Neural-network predictions for real and hypothetical materials:

As2Cd5In5Pd12 (P1) by ML-r2SCAN -> resistivity times mean free path 21.1 ×10⁻¹⁶ Ω m²